Machine-learning estimates, not calculations

compound; method; remark; work of separation [J/m²]
orthorhombic Ir₂Si (010) on cubic LaZn (110); ML-r2SCAN+rVV10; -; 3.6
Fm-3m Ir(110) on P42/mnm CoF2(110); ML-r2SCAN+rVV10; this method failed a lab check: work of separation; 1.1
tetragonal PrOCl (001) on tetragonal La₂O₂Te (101); ML-r2SCAN+rVV10; -; 0.3
orthorhombic PdSe₂ (001) on trigonal Te (101̄0); ML-r2SCAN+rVV10; -; 0.4
rhombohedral Ga₂O₃ (0001) on rhombohedral IrF₃ (0001); ML-r2SCAN+rVV10; -; 2.7
cubic ScPt (110) on tetragonal NiF₂ (100); ML-r2SCAN+rVV10; this method failed a lab check: work of separation; 1.1
rhombohedral Bi (011̄2) on cubic Rb₂Se (111); ML-r2SCAN+rVV10; this method failed a lab check: work of separation; 0.2
face-centered cubic Ni (100) on orthorhombic Nb₂C (100); ML-r2SCAN+rVV10; -; 3.8
α-Ta (110) on tetragonal FeF₂ (110); ML-r2SCAN+rVV10; this method failed a lab check: work of separation; 2
cubic RhSi (100) on cubic AgSbF₆ (110); ML-r2SCAN+rVV10; this method failed a lab check: work of separation; 0.7
hexagonal Sm (0001) on cubic ThN (100); ML-r2SCAN+rVV10; -; 2.2
cubic SiGe (110) on tetragonal ZnF₂ (110); ML-r2SCAN+rVV10; -; 1.2